Estimates, from a fitted model

# ML-estimated Debye temperature [K]; ML-estimated total thermal conductivity [W/(m K)]; ML-estimated ΔH_f [eV/atom]; ML-estimated volume per atom [Å³ per atom]; ML-estimated thermal expansion coefficient [ppm/K]
Y0.1Ho0.9Pt3 is 271, 24, -0.95, 16.8, 10.1
PrPdRh is 225, 17, -0.74, 18.7, 12.1
ZnCuSbO3 is 276, 1.6, -1.31, 14.4, 8.7
LaPdP (F-43m, #216) is 275, 2.8, -1.38, 21, 12.6
Zn0.3Mn2.7O4 is 494, 4.2, -2.02, 10.7, 8.4
Yb4Hf4In10Ni2Sn5 is 213, 15, -0.52, 23, 14.3
BaSb2Ru2 is 236, 14, -0.53, 24, 12.3
FeW7 is 362, 24, 0.05, 15.3, 6.0
Sr0.7Ca0.3PPd3 is 232, 16, -0.85, 17.5, 14.4
YMgGe2 is 345, 18, -0.63, 21, 15.2
Rb2OsCCl5O is 141, 0.66, -1.25, 26, 34.0
TcPdF6 (R-3, #148) is 265, 2.7, -2.04, 13.6, 20.0
ZnIn2Cu2O6 is 391, 5.7, -1.48, 11.8, 8.3
GaSiW is 449, 17, -0.21, 14.4, 8.6
Y0.9Tm0.1Co2Ge2 (I4/mmm, #139) is 396, 28, -0.59, 16.0, 11.8
LuGaSn4 is 211, 23, -0.33, 24, 16.3